Surrogate-model predictions.

With ML-r2SCAN meta-GGA, we obtain for amorphous Te–Ga–La–O (21.4 at.% Te, 7.5 at.% Ga, 6.8 at.% La and 64.3 at.% O) (remark: a learned potential made the glass) a static relative permittivity of 17.3.